Predictions of a model fitted to DFT for possibly hypothetical materials (not calculations):

Q: What does ML-r2SCAN+rVV10 give for Ba2PdAuBi2 (P-6m2, no. 187)?
A: The mean sound speed is 1.82 km/s.

Q: What does ML-r²SCAN give for Cd4Ni2Ge3O12 (P21, no. 4)?
A: The mean sound speed is 2.97 km/s.

Q: What does ML-r2SCAN+U give for CaLaCrMoO6 (Pc, no. 7)?
A: The mean sound speed is 4.22 km/s.

Q: What does ML-r²SCAN give for Sn2BeF6 (P-1, no. 2)?
A: The mean sound speed is 1.79 km/s.

Q: What does ML-r²SCAN give for Mg12Zn3Ga5CuRh3 (Cm, no. 8)?
A: The mean sound speed is 3.16 km/s.

Task: estimate the ML-r²SCAN result for SrZn(CS3)2 (R-3, no. 148).
Answer: mean sound speed 2.46 km/s

Task: estimate the ML-r²SCAN result for Mn4ON3 (Pm-3m, no. 221).
Answer: mean sound speed 4.68 km/s

Task: estimate the ML-r²SCAN result for Ti3Rh2Zn (Cmmm).
Answer: mean sound speed 2.92 km/s

Q: What does ML-r²SCAN give for NbCo2SiAuC6 (Fm-3m, no. 225)?
A: The mean sound speed is 4.41 km/s.

Q: What does ML-r2SCAN+U give for CoLu2TeO8 (Cmmm, no. 65)?
A: The mean sound speed is 3.60 km/s.

Q: What does ML-r2SCAN+rVV10 give for CaCdAsBr (Pmma, no. 51)?
A: The mean sound speed is 2.07 km/s.

Q: What does ML-r²SCAN give for Sm3Ru2Ge2 (R32)?
A: The mean sound speed is 2.20 km/s.

Q: What does ML-r²SCAN give for Ca3Sb (P-3m1)?
A: The mean sound speed is 2.62 km/s.

Task: estimate the ML-r2SCAN+U result for Sr3As4PbO14 (C2/m, no. 12).
Answer: mean sound speed 2.71 km/s

Task: estimate the ML-r²SCAN result for NaPu7Sc2SnO14 (Pmmn).
Answer: mean sound speed 2.48 km/s

Task: estimate the ML-r2SCAN+rVV10 result for C14H18O10S2 (P-1, no. 2).
Answer: mean sound speed 2.31 km/s

Q: What does ML-r²SCAN give for MgCaS2 (P3m1, no. 156)?
A: The mean sound speed is 3.81 km/s.

Q: What does ML-r²SCAN give for Y5In4Al (P4/mmm, no. 123)?
A: The mean sound speed is 2.31 km/s.

Task: estimate the ML-r²SCAN result for Hf2InP (R-3m, no. 166).
Answer: mean sound speed 2.56 km/s

Task: estimate the ML-r²SCAN result for ZrMoN2 (P63/mmc).
Answer: mean sound speed 4.43 km/s

Task: estimate the ML-r²SCAN result for Mg2Pt3In (P-3m1, no. 164).
Answer: mean sound speed 1.77 km/s

Q: What does ML-r²SCAN give for BaRuIrP2 (I-4m2, no. 119)?
A: The mean sound speed is 2.93 km/s.

Q: What does ML-r²SCAN give for YNiSiCa5 (Imm2, no. 44)?
A: The mean sound speed is 2.93 km/s.

Task: estimate the ML-r²SCAN result for Hf3Zr2Be5As10 (R-3, no. 148).
Answer: mean sound speed 3.29 km/s

Task: estimate the ML-r²SCAN result for Ni4IrGa5 (P4/mmm).
Answer: mean sound speed 2.61 km/s

Task: estimate the ML-r2SCAN+rVV10 result for Sn6Sb2ON (Fm-3m, no. 225).
Answer: mean sound speed 2.08 km/s

Task: estimate the ML-r2SCAN+U result for CaCr(CO3)2 (P-1, no. 2).
Answer: mean sound speed 3.79 km/s

Q: What does ML-r²SCAN give for Pd3Cu3Ga2 (P-4m2, no. 115)?
A: The mean sound speed is 2.53 km/s.

Q: What does ML-r²SCAN give for Ti5Te3As6Au10 (P3m1, no. 156)?
A: The mean sound speed is 1.77 km/s.

Task: estimate the ML-r²SCAN result for MgTaFeRu (F-43m).
Answer: mean sound speed 3.12 km/s

Task: estimate the ML-r²SCAN result for YMg2Sc4In2HgRh8 (Pmm2).
Answer: mean sound speed 2.90 km/s

Task: estimate the ML-r2SCAN+U result for SrInP2O7 (P-1, no. 2).
Answer: mean sound speed 3.14 km/s